Estimated by a model fitted to DFT

According to estimated HSE06, interstitial H beside Na substituting for Hf in monoclinic HfO2 (space group P21/c) has a binding energy for Na_Hf(0) + H_i(+1) → Na_Hf–H_i(+1) of 0.56 eV. According to estimated HSE06, a complex of one F atom in place of a host Si atom and an interstitial F atom at nearest-neighbour separation in 4H-SiC (remark: shallow levels aren't counted) has a E(-1/-2) − E_VBM of 2.73 eV.